ML-r²SCAN with HSE06's shift gives (Al2O3)0.6(Bi2O3)0.305(SiO2)0.095 glass (remark: a learned potential made the glass; this method failed a lab check) a predicted optical gap E_opt from Tauc extrapolation of 3.98 eV.
ML-r²SCAN with HSE06's shift predicts that Si0.57Ca0.28B0.15O0.71N0.63 glass (remark: a learned potential made the glass; this method failed a lab check) has a predicted optical gap E_opt from Tauc extrapolation of 5.09 eV.
ML-r²SCAN with HSE06's shift gives Ge0.46La0.3Hf0.24O0.74N0.74 glass (remark: a learned potential made the glass; this method failed a lab check) a predicted optical gap E_opt from Tauc extrapolation of 3.38 eV.
ML-r²SCAN with HSE06's shift gives ZrO2–SiO2–Ta2O5 glass (91.9 mol% ZrO2, 7.1 mol% SiO2, 1 mol% Ta2O5) (remark: a learned potential made the glass; this method failed a lab check) a predicted optical gap E_opt from Tauc extrapolation of 5.09 eV.
ML-r²SCAN with HSE06's shift predicts that amorphous Hf82Lu10Sr8 oxide (remark: a learned potential made the glass; this method failed a lab check) has a predicted optical gap E_opt from Tauc extrapolation of 5.51 eV.
ML-r²SCAN with HSE06's shift predicts that amorphous Ti56Ta26Nb18 oxide (remark: a learned potential made the glass; this method failed a lab check) has a predicted optical gap E_opt from Tauc extrapolation of 4.13 eV.
ML-r²SCAN with HSE06's shift predicts that amorphous Nb54Al23Co13Si10 oxide (remark: a learned potential made the glass; this method failed a lab check) has a predicted optical gap E_opt from Tauc extrapolation of 4.25 eV.
ML-r²SCAN with HSE06's shift gives amorphous Hf74Ni17Mg9 oxide (remark: a learned potential made the glass; this method failed a lab check) a predicted optical gap E_opt from Tauc extrapolation of 4.90 eV.